V(110) on WSi2(110) (molybdenum disilicide structure) by ML-r2SCAN+rVV10 (remark: this method failed a lab check) => ideal work of separation 5.14 J/m²
Br9 Hf1 Te1 [P2₁/m] by ML-r2SCAN+U+rVV10 => electron band mass 5.1 mₑ
cubic Na(111)/monoclinic Ba₂ZnO₃(001) stack by ML-r2SCAN+rVV10 with HSE06 band edges (remark: this method failed a lab check) => Schottky barrier height for electrons 0.67 eV
ordered Cs₃SrNbBr₂.₅Cl₅.₅ [P2] by ML-r2SCAN+rVV10 => estimated band gap Eg 0.80 eV